Machine-learning estimates, not calculations

Crystal	Functional	Work of separation [J m-2]
GeO2 (100) [P4_2/mnm]/CuGaTe2 (110) [I-42d] junction	ML-estimated r2SCAN+rVV10	0.59